Rough figures, taken from calculations and perturbed at random

## monoclinic zirconium(IV) oxide, Mg dopant on a Zr site neighboring a Ca dopant on a Zr site
approximate HSE06 results
remark: the host may rearrange around Ca_Zr–Mg_Zr(0); the host may rearrange around Ca_Zr–Mg_Zr(-1)
transition level above valence band (0/-1): 1.27 eV

## polar orthorhombic hafnium(IV) oxide in Pca21, No. 29, Si dopant on a Hf site neighboring a Si dopant on a Hf site
approximate HSE06 results
transition level above valence band (+1/0): 1.11 eV

## HfSiO4 in I41/amd, O vacancy
approximate HSE06 results
remark: some electrons of v_O(-3) may be the host's own
transition level above valence band (-2/-3): 7.19 eV

## beta-Ga2O3 in C2/m, Be on Ga's site next to interstitial H
approximate HSE06 results
transition level above valence band (+1/0): 0.27 eV